# Predictions of a model fitted to DFT (not simulated directly)

We ran ML-r²SCAN+rVV10 with HSE06 band edges on TiN (001) on a MoO3 (100) substrate and found that its ΦBn is 0.37 eV.
We ran ML-r²SCAN+rVV10 with HSE06 band edges on CuAu (101) on an Y2SiO5 (−111) substrate and found that its ΦBn is 3.38 eV.
When Ru (0001) on a CaZrO3 (001) substrate is calculated with ML-r²SCAN+rVV10 with HSE06 band edges, the ΦBn is 1.89 eV.
We ran ML-r²SCAN+rVV10 with HSE06 band edges on Nb (110) on a KBr (110) substrate and found that its ΦBn is 1.28 eV.
When Pd (111) on a Li3PO4 (110) substrate is calculated with ML-r²SCAN+rVV10 with HSE06 band edges, the ΦBn is 5.18 eV.
We ran ML-r²SCAN+rVV10 with HSE06 band edges on Ag (111) on a β-gallia-structured Ga2O3 (100) substrate and found that its ΦBn is 0.50 eV.
We ran ML-r²SCAN+rVV10 with HSE06 band edges on Ga (010) on a MgGa2O4 (001) substrate and found that its ΦBn is 1.66 eV.
We ran ML-r²SCAN+rVV10 with HSE06 band edges on Al(001) on MgWO4(−111) (wolframite structure) and found that its ΦBn is 0.47 eV.